Approximate values from a learned model

Calculations on barium hafnium molybdenum oxide (BaHfMoO6) (P-31c, #163) (temperature: 300 K) with ML-r2SCAN yield a lattice thermal conductivity without isotope scattering of 2.1 W/m·K.

Calculations on BaAu2GeTe4 (I222) (at 300 K) with ML-r2SCAN+rVV10 yield a lattice thermal conductivity without isotope scattering of 0.6 W/m·K.

With ML-r2SCAN+rVV10, we obtain for PuScCl4 (Pbcn) (at 300 K) a lattice thermal conductivity without isotope scattering of 1.4 W/m·K.

With ML-r2SCAN+rVV10, we obtain for Sr6Te3Se2S (C2/m, #12) (temperature: 300 K) a lattice thermal conductivity without isotope scattering of 5 W/m·K.